# A fitted model's guesses for materials that may not exist (not simulated directly)

compound & space group & theory & Debye temperature (ΘD) [K] \\
\hline
monoclinic Fe1 P1 Ta2 & P21/m & ML-r2SCAN meta-GGA & 416 \\
tetragonal Al4 Ca1 W2 & I4/mmm & ML-r2SCAN meta-GGA & 463 \\
Mn4CoSb4 & C2/m & ML-r2SCAN meta-GGA & 258 \\
orthorhombic Be1 Nd2 O4 & Pna21 & ML-r2SCAN meta-GGA & 456 \\
CaY3Ir6Rh27 & P42/mcm & ML-r2SCAN meta-GGA & 408 \\
Zr2InN & P63/mmc & ML-r2SCAN meta-GGA & 435 \\
hexagonal Bi3 Ir3 Y10 & P-62m & ML-r2SCAN meta-GGA & 232 \\
RbLa3Fe6Ge6C9 & P3m1 & ML-r2SCAN meta-GGA & 372 \\
cubic Cu4 In1 Nd1 & F-43m & ML-r2SCAN meta-GGA & 309 \\
Ta4Ru5Cu & P4/mmm & ML-r2SCAN meta-GGA & 345 \\
monoclinic rubidium trimolybdate & C2/c & ML-r2SCAN meta-GGA & 201 \\
SrYGa2Nb4 & Amm2 & ML-r2SCAN meta-GGA & 271 \\